ML estimates for known or invented materials.

ML-PBEsol+SOC run on ScOs2Si2 in I4/mmm finished: ρ(300 K) = 23.4 μΩ·cm